Machine-learning estimates, not calculations

ML-HSE predicts that interstitial Cr next to interstitial Fe in diamond cubic Si (space group Fd-3m) (remark: shallow levels aren't counted) has a charge-state transition level (2+/+) referenced to the VBM of 0.43 eV.
estimated r²SCAN gives v_{O}-mediated As_{O} diffusion in polar orthorhombic HfO2 (charge state +1) a migration barrier of 2 eV.
ML-estimated HSE predicts that a pair made of a C-on-Si antisite and interstitial K in 4H-SiC has a binding energy (isolated defects minus complex) for (C_{Si}-K_{i})⁺ from C_{Si}⁰ + K_{i}⁺ of 0.42 eV.
ML-HSE predicts that a pair made of Lu substituting for Al and interstitial Cu in alpha-Al2O3 has a binding energy (isolated defects minus complex) for neutral pair from neutral constituents of 0.65 eV.